Machine-learning estimates, not calculations

[surrogate r²SCAN+rVV10] tetragonal dititanium nitride (110)/cubic LaCd(110) interface: work of separation per unit area = 2.15 J m⁻²